Neural-network predictions for real and hypothetical materials (not simulated directly)

ML-r2SCAN run on crystalline HfZrN₂/ZrO₂ stack (remark: a learned potential made the glass) finished: work per unit area to separate the interface without relaxation = 2.41 J m⁻²
ML-r2SCAN run on VMo/HfO₂ stack (remark: a learned potential made the glass) finished: work per unit area to separate the interface without relaxation = 2.98 J m⁻²
ML-r2SCAN run on crystalline TcZrC₂/Al₂O₃ stack (remark: a learned potential made the glass) finished: work per unit area to separate the interface without relaxation = 1.35 J m⁻²
ML-r2SCAN run on CdNi/ZrO₂ stack (remark: a learned potential made the glass) finished: work per unit area to separate the interface without relaxation = 0.67 J m⁻²
ML-r2SCAN run on BaCr/HfO₂ stack (remark: a learned potential made the glass) finished: work per unit area to separate the interface without relaxation = 2.43 J m⁻²
ML-r2SCAN run on OsRh/HfSiO₄ stack, with 4.5 O/nm² at the interface (remark: a learned potential made the glass) finished: work per unit area to separate the interface without relaxation = 1.07 J m⁻²
ML-r2SCAN run on largely disordered Ta₃Pt/Al₂O₃ stack (remark: a learned potential made the glass) finished: work per unit area to separate the interface without relaxation = 3.40 J m⁻²
ML-r2SCAN run on largely disordered VZr/Al₂O₃ stack (remark: a learned potential made the glass) finished: work per unit area to separate the interface without relaxation = 4.06 J m⁻²
ML-r2SCAN run on TlV/ZrO₂ stack, with 7 O/nm² at the interface (remark: a learned potential made the glass) finished: work per unit area to separate the interface without relaxation = 2.40 J m⁻²
ML-r2SCAN run on crystalline Ir3W on amorphous HfO2 (remark: a learned potential made the glass) finished: work per unit area to separate the interface without relaxation = 2.31 J m⁻²
ML-r2SCAN run on Sr3Tc on amorphous ZrO2 (remark: a learned potential made the glass) finished: work per unit area to separate the interface without relaxation = 3.02 J m⁻²
ML-r2SCAN run on ReRu on amorphous HfSiO4 (remark: a learned potential made the glass) finished: work per unit area to separate the interface without relaxation = 1.19 J m⁻²
ML-r2SCAN run on crystalline Os3Tc on amorphous Al2O3 (remark: a learned potential made the glass) finished: work per unit area to separate the interface without relaxation = 1.53 J m⁻²
ML-r2SCAN run on Be₃Pt/HfSiO₄ stack (remark: a learned potential made the glass) finished: work per unit area to separate the interface without relaxation = 2.37 J m⁻²
ML-r2SCAN run on largely disordered Tl/HfO₂ stack (remark: a learned potential made the glass) finished: work per unit area to separate the interface without relaxation = 0.32 J m⁻²
ML-r2SCAN run on Bi₃Zr/HfO₂ stack (remark: a learned potential made the glass) finished: work per unit area to separate the interface without relaxation = 0.89 J m⁻²
ML-r2SCAN run on largely disordered Pt₃Hf/Al₂O₃ stack, with 7 O/nm² at the interface (remark: a learned potential made the glass) finished: work per unit area to separate the interface without relaxation = 3.29 J m⁻²
ML-r2SCAN run on CaTl/ZrO₂ stack (remark: a learned potential made the glass) finished: work per unit area to separate the interface without relaxation = 2.63 J m⁻²
ML-r2SCAN run on crystalline CuIr on amorphous HfO2 (remark: a learned potential made the glass) finished: work per unit area to separate the interface without relaxation = 1.32 J m⁻²
ML-r2SCAN run on crystalline Ru3Rh on amorphous HfO2 (remark: a learned potential made the glass) finished: work per unit area to separate the interface without relaxation = 1.47 J m⁻²
ML-r2SCAN run on IrZn/Al₂O₃ stack, with 2 O/nm² at the interface (remark: a learned potential made the glass) finished: work per unit area to separate the interface without relaxation = 1.89 J m⁻²
ML-r2SCAN run on Co₃Rh/Al₂O₃ stack (remark: a learned potential made the glass) finished: work per unit area to separate the interface without relaxation = 1.60 J m⁻²
ML-r2SCAN run on largely disordered PdY/Al₂O₃ stack, with 2 O/nm² at the interface (remark: a learned potential made the glass) finished: work per unit area to separate the interface without relaxation = 3.63 J m⁻²
ML-r2SCAN run on WRu/Al₂O₃ stack (remark: a learned potential made the glass) finished: work per unit area to separate the interface without relaxation = 2.00 J m⁻²